Within ML-r2SCAN, a-La2O3-TiO2 (molar ratio 39.9:60.1) (remark: a learned potential made the glass) is found to have a formation energy E_f of -3.3 eV per atom.